Estimated by a model fitted to DFT

surrogate HSE06 predicts that an extra, interstitial Ni atom beside the Al vacancy in θ-Al2O3 has a binding energy (attraction positive) for v_Al(-3) + Ni_i(+1) → v_Al–Ni_i(-2) of 3.18 eV.

estimated HSE06 gives the complex formed by Bi at the Si position and vanadium at the Si position in 4H-silicon carbide a binding energy for (Bi_Si–vanadium_Si)^{2+} from Bi_Si^{+} + vanadium_Si^{+} (positive if bound) of -0.23 eV.